Rough figures, taken from calculations and perturbed at random

Calculations on B on C's site next to Mg on Si's site in 4H-SiC with approximate HSE06 (remark: B_C–Mg_Si can rearrange into a lower defect) yield a binding energy when E_F lies at the conduction band's bottom of -1.4 eV.